crystal & space group & theory & remark & estimated band gap [eV] \\
\hline
Sc$_{24}$SeTe$_{12}$S$_{23}$ & Pmm2 & ML-HSEsol & - & 1.2 \\
In$_{6}$Zr$_{9}$N$_{13}$ & R3m & ML-DFT-HSE06 & - & 0.0 \\
LuBiO$_{3}$ & R-3 & ML-DFT-HSE06 & - & 3.9 \\
CsPtCr2O8 & P-1 & ML-DFT-HSE06 & - & 1.2 \\
NbGeH$_{33}$C$_{32}$O$_{9}$ & P1 & ML-DFT-HSE06 & - & 3.3 \\
LaGaSe3 & Pna21 & ML-DFT-HSE06 & - & 2.4 \\
LiZn$_{2}$InS$_{4}$ & I-42m & ML-HSE06+D3 & - & 3.3 \\
Pr$_{2}$WO$_{6}$ & I4$_{1}$/acd & ML-GW (G0W0 from r²SCAN) & 4f levels left out & 5.3 \\
CaGeTe$_{2}$ & Pm & ML-HSE06+D3 & - & 1.3 \\
Ba10Hf3Ag2Cl2O18 & Pnma & ML-DD-r²SCANH with spin-orbit coupling & - & 3.0 \\
Gd2TaO5 & P42/m & ML-DFT-HSE06 & - & 2.1 \\
NaGeAs & Pnma & ML-DFT-HSE06 & - & 1.1 \\